Surrogate-model predictions

monoclinic Co$_{2}$Al$_{9}$ (001)/orthorhombic CaCl$_{2}$ (100) was studied in ML-predicted r²SCAN+rVV10 (remark: this method failed a lab check: work of separation), where its ideal work of separation equals 0.42 J/m2.
Within ML-predicted r²SCAN+rVV10, P42/mnm MoO2(100) on Pn-3m Ag2O(100) (remark: this method failed a lab check: work of separation) is found to have an ideal work of separation of 2.54 J/m2.
Within ML-predicted r²SCAN+rVV10, orthorhombic CoB (110)/cubic CuI (100) (remark: this method failed a lab check: work of separation) is found to have an ideal work of separation of 1.3 J/m2.
hexagonal MoC (11$\bar{2}$0)/cubic BaSnO$_{3}$ (100) was studied in ML-predicted r²SCAN+rVV10 (remark: this method failed a lab check: work of separation), where its ideal work of separation equals 2.45 J/m2.
orthorhombic Cr$_{3}$C (010)/monoclinic MgMoO$_{4}$ (110) was studied in ML-predicted r²SCAN+rVV10 (remark: this method failed a lab check: work of separation), where its ideal work of separation equals 2.14 J/m2.
cubic V$_{3}$Sb (110)/cubic Li (110) was studied in ML-predicted r²SCAN+rVV10, where its ideal work of separation equals 2.14 J/m2.
Within ML-predicted r²SCAN+rVV10, Fm-3m Th(111) on R-3m Y2C(0001) is found to have an ideal work of separation of 1.88 J/m2.
cubic LaPd$_{3}$ (111)/4H SiC (0001)A was studied in ML-predicted r²SCAN+rVV10 (remark: this method failed a lab check: work of separation), where its ideal work of separation equals 4.07 J/m2.
Within ML-predicted r²SCAN+rVV10, the MoSi$_{2}$ (001) (molybdenum disilicide structure)–RuAl (110) interface (remark: this method has passed no lab check, and failed one on pairs that react) is found to have an ideal work of separation of 4.2 J/m2.
Within ML-predicted r²SCAN+rVV10, P-3m1 TiSe2(0001) on Imma BaAg2(011) is found to have an ideal work of separation of 1.17 J/m2.
Within ML-predicted r²SCAN+rVV10, hexagonal WB$_{2}$ (0001)/tetragonal Hf$_{3}$Te$_{2}$ (001) is found to have an ideal work of separation of 1.88 J/m2.
the Si$_{3}$N$_{4}$ (0001) (β-silicon nitride structure)–CuZn (110) interface was studied in ML-predicted r²SCAN+rVV10 (remark: this method failed its lab check), where its ideal work of separation equals 1.37 J/m2.